compound, space group, functional, electron effective mass [m_e]
KAcTa2O7, "P4/mmm, tetragonal", ML-r2SCAN, 0.5
Ra2CrTaO6, "Fm-3m, cubic", ML-r2SCAN, 0.9
CaCuSF, "P4/nmm, tetragonal", ML-r2SCAN, 0.4
CrThS3, "Pnma, orthorhombic", ML-r²SCAN+rVV10, 1.8
C10F10N2Se6, "P-1, triclinic", ML-r²SCAN+rVV10, 2.5
CaGe2O5, P-1, ML-r2SCAN, 0.4
Ba4InSbO8, "Cmmm, orthorhombic", ML-r²SCAN+rVV10, 0.4
NaLi2YBi2, "P-42m, tetragonal", ML-r2SCAN, 0.6
Na2Li2TiSb3As3Se16, "Pmn21, orthorhombic", ML-r²SCAN+rVV10, 1.1
Bi3O4Br, "P2/c, monoclinic", ML-r2SCAN, 0.5
Zn3FeClF8, P-1, ML-r²SCAN+U, 48
Cs2USnSe4, "P2/m, monoclinic", ML-r²SCAN+rVV10, 6
CsSb(SO4)2, P-3, ML-r2SCAN, 2.6
C14H13O5As, "P-1, triclinic", ML-r²SCAN+rVV10, 6
NaSrSbS3, "P21/c, monoclinic", ML-r²SCAN+rVV10, 0.6
YSc3O6, "R3, rhombohedral", ML-r²SCAN+U, 2.1